# Neural-network predictions for known or invented materials

Q: What does ML-r2SCAN+rVV10 give for P63/mmc Hf2S(10-10) on P-4m2 Si3Ge(210) [diamond structure (310)] (remark: this method failed a lab check)?
A: The work of separation W_sep is 2.32 J/m^2.

Task: estimate the ML-r2SCAN+rVV10 result for the (110) surface of In5Ca6N2 (Pmmn, #59).
Answer: specific surface energy 0.90 J/m^2

Q: What does ML-DFT (r2SCAN) give for a neutral Zn vacancy in IrP2Zn3 (Cmmm) (Zn-rich)?
A: The E_f is 0.41 eV.

Task: estimate the ML model of the study of a defect (r2SCAN+rVV10, against HSE06's band edges) result for a H_i center in AlIn7Sb8 (F-43m, #216) (remark: further charges may be stable).
Answer: defect formation enthalpy at mid-gap EF under the growth conditions most favourable to the defect 1.79 eV

Task: estimate the ML-DFT (r2SCAN) result for a neutral V_S center in InBa2AsS5 (Cmc21, #36) (S-rich).
Answer: E_f 1.72 eV

Q: What does ML-DFT (r2SCAN) give for the (101) surface of CuAu5Al4 (Immm)?
A: The vacuum work function is 4.65 eV.

Task: estimate the ML-r2SCAN+rVV10 with HSE06 band edges result for LaCu2(0001) on top of Gd3Ga5O12(110) (remark: this method failed a lab check; 4f levels left out).
Answer: n-SBH 1.03 eV

Task: estimate the ML-hybrid DFT (HSE06) result for In3Al2P5 (P63mc, #186).
Answer: estimated VBM–CBM gap 2.02 eV

Task: estimate the ML-r2SCAN+rVV10 result for a Pb(001) coating on Ta2C(0001) (remark: this method failed a lab check).
Answer: work of separation W_sep 2.50 J/m^2

Task: estimate the ML-r2SCAN+rVV10 result for K3Zn2In3Se4S4 (P21/m).
Answer: ΔEf -1.04 eV/atom

Q: What does ML-r2SCAN with HSE06's shift give for zinc aluminum oxynitride glass (Zn0.93Al0.07O0.573N0.308) (remark: a learned potential made the glass; this method failed a lab check)?
A: The estimated Eg (Tauc) is 1.99 eV.

Task: estimate the ML-r2SCAN+rVV10 with HSE06 band edges result for P4/mmm K2PdCl4(001) on P4/mbm RbAlF4(001).
Answer: barrier height for holes going from K2PdCl4 to RbAlF4 2.78 eV

Task: estimate the ML-r2SCAN with HSE06 band edges result for Zr on In's site in CuInSeS (Cc) (in the growth that favours it most) (remark: further charges may be stable).
Answer: midgap formation energy 1.07 eV

Task: estimate the ML-DFT (r2SCAN) result for CdCa11O12 (P3m1, #156).
Answer: electron band mass 0.55 m_e

Task: estimate the ML-hybrid DFT (HSE06) result for Mo9W3Se20S20 (Cm).
Answer: high-frequency dielectric constant 7.69

Task: estimate the ML-r2SCAN with HSE06's shift result for Bi0.62Zr0.25Hf0.13Ox glass (remark: a learned potential made the glass; this method failed a lab check).
Answer: estimated Eg (Tauc) 3.39 eV